However they are worded, all statements below give machine-learned estimates of the named method's results, not calculations or measurements. Some random noise has been added.

Based on estimated HSE06 hybrid DFT, the binding energy (energy released on pairing) for neutral pair from neutral constituents for a Zr–Ni defect pair (Zrᵢ–Niᵢ) in α-Ge is estimated at about 0.9 eV.
For reference, the estimated r2SCAN meta-GGA best-site segregation energy (interface minus semiconductor interior) for a single iron interstitial sitting between the Na (bcc) film and the Si(100) surface (remark: an idealized interface) is -1.6 eV.
This section concerns one beryllium atom in place of a host Si atom at the Si(100) face beneath a layer of B0.9Hf0.1O1.55 (remark: an idealized interface; a learned potential made the glass), whose bulk-to-interface segregation energy in estimated r2SCAN meta-GGA is -0.90 eV.
The estimated HSE06 hybrid DFT interstitial trapping energy (energy before capture minus energy after, neutral charge states throughout) for diamond cubic Si (Fd-3m) containing interstitial tantalum attached to the vacancy-centred Be3V cluster is 2.7 eV.
For indium substituting for Si at the interface between Cr3Si (A15) and Si(110) (remark: an idealized interface), estimated r2SCAN meta-GGA gives the best-site segregation energy as about -1.8 eV.
For a system consisting of the Taᵢ–Auᵢ center in diamond cubic silicon, the estimated HSE06 hybrid DFT pairing energy (neutral pair from neutral constituents, energy cost of separating the pair) is 1.01 eV.
